Estimates from a network trained on simulations for materials that may not exist:

## Lu2Ti4O11 [C2/c], Sb_Ti, growth conditions most conducive to defect formation
ML-r2SCAN with HSE06 band edges results
remark: further charges may be stable
defect formation energy at mid-gap: -0.27 eV

## HoPO4 [I41/amd], O vacancy, in the growth that favours it most
ML-r2SCAN with HSE06 band edges results
remark: further charges may be stable
defect formation energy at mid-gap: 1.38 eV

## Zn3InPSe3 [R3m], H_i
an ML model of the study of a defect (r2SCAN+rVV10, against HSE06's band edges) results
remark: further charges may be stable
defect formation energy for a midgap Fermi level, minimized over the allowed atomic chemical potentials: 1.67 eV

## ScInTe3 [Cmc21], Te_In, growth conditions most conducive to defect formation
ML-r2SCAN+rVV10 with HSE06 band edges results
remark: further charges may be stable
defect formation energy at mid-gap: 1.14 eV

## indium tantalate (InTaO4) [P2/c], Ta_i, growth conditions most conducive to defect formation
ML-r2SCAN with HSE06 band edges results
remark: further charges may be stable
defect formation energy at mid-gap: 1.39 eV

## iron ditelluride (FeTe2) [Pnnm], Mn_Fe
an ML model of the study of a defect (r2SCAN, against HSE06's band edges) results
remark: further charges may be stable
defect formation energy for a midgap Fermi level, minimized over the allowed atomic chemical potentials: 0.57 eV

## La3CuSiSe7 [P63], N_Se, growth conditions most conducive to defect formation
ML-r2SCAN+rVV10 with HSE06 band edges results
remark: further charges may be stable
defect formation energy at mid-gap: 2.23 eV

## ordered ZnTe0.5Se0.5 [R3m], Al_Zn
an ML model of the study of a defect (r2SCAN+rVV10, against HSE06's band edges, with one trapped carrier's self-interaction removed) results
remark: further charges may be stable
defect formation energy for a midgap Fermi level, minimized over the allowed atomic chemical potentials: 0.07 eV

## AgAs [Pbca], interstitial Ni, in the growth that favours it most
ML-r2SCAN with HSE06 band edges results
remark: further charges may be stable
defect formation energy at mid-gap: 1.33 eV

## pentasodium aluminate (Na5AlO4) [Pbca], Na_Al, growth conditions most conducive to defect formation
ML-r2SCAN with HSE06 band edges results
remark: further charges may be stable
defect formation energy at mid-gap: 1.57 eV

## SrLa2Al2O7 [I4/mmm], Nd_La, growth conditions most conducive to defect formation
ML-r2SCAN with HSE06 band edges results
remark: further charges may be stable
defect formation energy at mid-gap: -0.07 eV

## Cu2ZnSiTe2Se2 [C2], Bi_Si
an ML model of the study of a defect (r2SCAN, against HSE06's band edges) results
remark: further charges may be stable
defect formation energy for a midgap Fermi level, minimized over the allowed atomic chemical potentials: 1.42 eV

## copper germanium sulfide (Cu2GeS3) [Cc], Mg_Cu, growth conditions most conducive to defect formation
ML-r2SCAN with HSE06 band edges results
remark: further charges may be stable
defect formation energy at mid-gap: 0.75 eV

## K2TiN2 [Ibam], K vacancy, in the growth that favours it most
ML-r2SCAN with HSE06 band edges results
remark: further charges may be stable
defect formation energy at mid-gap: 0.66 eV

## C9H16O4 [C2/c], interstitial H, in the growth that favours it most
ML-r2SCAN with HSE06 band edges results
remark: further charges may be stable
defect formation energy at mid-gap: 1.71 eV

## Lu2ZnCd4Te6S2 [R3m], Cr_Cd, growth conditions most conducive to defect formation
ML-r2SCAN with HSE06 band edges results
remark: further charges may be stable
defect formation energy at mid-gap: 0.97 eV

## IrAs3 [Im-3], Te on As's site, in the growth that favours it most
ML-r2SCAN with HSE06 band edges results
remark: further charges may be stable
defect formation energy at mid-gap: 1.00 eV

## K3Tl(SeO4)2 [P-3m1], Tl_K, growth conditions most conducive to defect formation
ML-r2SCAN with HSE06 band edges results
remark: further charges may be stable
defect formation energy at mid-gap: 0.10 eV

## MgSiN2 [Fd-3m], Al on Si's site
an ML model of the study of a defect (r2SCAN+rVV10, against HSE06's band edges, with one trapped carrier's self-interaction removed) results
remark: further charges may be stable
defect formation energy for a midgap Fermi level, minimized over the allowed atomic chemical potentials: -0.50 eV

## Na16Ga4GeTe12 [I23], F_Te
an ML model of the study of a defect (r2SCAN, against HSE06's band edges, with one trapped carrier's self-interaction removed) results
remark: further charges may be stable
defect formation energy for a midgap Fermi level, minimized over the allowed atomic chemical potentials: 1.49 eV

## Cu3Sc2GaO6 [P63/mcm], Cl on O's site
an ML model of the study of a defect (r2SCAN, against HSE06's band edges, with one trapped carrier's self-interaction removed) results
remark: further charges may be stable
defect formation energy for a midgap Fermi level, minimized over the allowed atomic chemical potentials: 2.84 eV

## Sr6SeS5 [C2/m], Cl on S's site, in the growth that favours it most
ML-r2SCAN+rVV10 with HSE06 band edges results
remark: further charges may be stable
defect formation energy at mid-gap: -1.28 eV

## LaNbSe4 [I-42m], Mg_La, growth conditions most conducive to defect formation
ML-r2SCAN+rVV10 with HSE06 band edges results
remark: further charges may be stable
defect formation energy at mid-gap: 1.19 eV

## Bi2(SeO3)3 [P21/c], P on O's site, in the growth that favours it most
ML-r2SCAN with HSE06 band edges results
remark: further charges may be stable
defect formation energy at mid-gap: 5.89 eV

## BaTa6O16 [Amm2], La_Ba
an ML model of the study of a defect (r2SCAN, against HSE06's band edges) results
remark: further charges may be stable
defect formation energy for a midgap Fermi level, minimized over the allowed atomic chemical potentials: -1.40 eV

## ThV2O7 [P21/m], Ti_Th, growth conditions most conducive to defect formation
ML-r2SCAN with HSE06 band edges results
remark: further charges may be stable
defect formation energy at mid-gap: 1.93 eV

## ordered MoSe0.5S1.5 [P3m1], F_S, growth conditions most conducive to defect formation
ML-r2SCAN+rVV10 with HSE06 band edges results
remark: further charges may be stable
defect formation energy at mid-gap: 1.37 eV

## gallium nitride (GaN) [P63mc], Zn_Ga, growth conditions most conducive to defect formation
ML-r2SCAN with HSE06 band edges results
remark: further charges may be stable
defect formation energy at mid-gap: 1.53 eV

## Cs2Te3 [Cmc21], interstitial H, in the growth that favours it most
ML-r2SCAN+rVV10 with HSE06 band edges results
remark: further charges may be stable
defect formation energy at mid-gap: 1.21 eV

## Mg3SSe2 [Cc], S_i, growth conditions most conducive to defect formation
ML-r2SCAN+rVV10 with HSE06 band edges results
remark: further charges may be stable
defect formation energy at mid-gap: 1.75 eV

## 1:2 ordered perovskite barium magnesium tantalate, La_Ba, growth conditions most conducive to defect formation
ML-r2SCAN with HSE06 band edges results
remark: further charges may be stable
defect formation energy at mid-gap: -1.51 eV

## MgSnAs2 [I-42d], Mn_Sn, growth conditions most conducive to defect formation
ML-r2SCAN+rVV10 with HSE06 band edges results
remark: further charges may be stable
defect formation energy at mid-gap: 1.39 eV